Estimated by a model fitted to DFT

formula; method; remark; ideal work of separation [J/m²]
Hf(0001) [P6_3/mmc] on top of RbAgO(101) [I4/mmm]; estimated r²SCAN+rVV10; this method failed a lab check: work of separation; 2.66
P-6m2 WN(10-10) on Fm-3m Cu(110); estimated r²SCAN+rVV10; -; 2.01